Within ML-r²SCAN+rVV10 with HSE06 band edges, CaF2(111) [Fm-3m] on an AlAs(110) [F-43m] substrate is found to have a valence offset (film less substrate) of -5.80 eV.